Values estimated by a neural network for real and hypothetical materials (not first-principles results)

We ran ML-r2SCAN+rVV10 on C9H13POS2 [P21/m] and found that its bulk elastic modulus is 10.5 GPa.
When Co$_{2}$IrPd [P4/mmm, no. 123] is calculated with ML-r²SCAN, the plasma frequency is 5.83 eV.
We ran ML-HSE on TmSc$_{2}$AsS$_{3}$ [P4$_{1}$, no. 76] (remark: 4f levels left out) and found that its predicted band gap is 0.92 eV.
We ran ML-r²SCAN on Ti$_{3}$Au$_{2}$N$_{2}$ [P$\bar{6}$2m, no. 189] and found that its bulk elastic modulus is 193 GPa.